# Properties predicted by machine learning (not simulated directly)

Task: estimate the ML-r2SCAN, quasi-harmonic to first order result for orthorhombic Nb₃N (#62).
Answer: mean linear thermal expansion coefficient at 300 K from r2SCAN 5.6 10⁻⁶/K

Task: estimate the ML-HSE06 result for a Br substitutional on O (Br_O) in triclinic Ga₃AlO₆ (#2) (remark: further charges may be stable).
Answer: (0/−) charge transition level above the VBM 4.55 eV